Neural-network predictions (not first-principles results):

Calculations on hexagonal CuS(0001) on a cubic K₂Se(111) substrate with ML-r²SCAN+rVV10 with HSE06 band edges (remark: this method failed a lab check) yield a Schottky barrier height for electrons of 0.96 eV.
With ML-r²SCAN, we obtain for CrRhIrZn in #25 a compression modulus of 214 GPa.
Calculations on Si₁₃Bi₄Te₂Se₁₄ (101) in #81 with ML-r²SCAN+rVV10 yield an E_vac − E_VBM of 5.14 eV.
Calculations on the Si₂N₂O(010)–Ru(0001) interface with ML-r²SCAN+rVV10 with HSE06 band edges yield a Schottky barrier height for electrons of 4.25 eV.
Calculations on bilayer PtNb with ML-r²SCAN+rVV10 (remark: this method failed a lab check) yield a work of separation W_sep of 0.418 J m-2.
Calculations on a crystalline Hf₃W gate electrode on a-Al₂O₃ with ML-r²SCAN (remark: a learned potential made the glass) yield an unrelaxed interfacial separation energy per unit area of 4.05 J m-2.
With ML-r²SCAN+rVV10, we obtain for amorphous SiO₂-MgO-K₂O-GeO₂ (24.6 mol% MgO, 12.3 mol% GeO₂ and 11.7 mol% K₂O, balance SiO₂) (remark: a learned potential made the glass) a density ρ of 2.64 g/cm3.
Calculations on CaCrP₂O₇ in #2 with ML-HSE yield a high-frequency dielectric constant ε∞ of 2.79.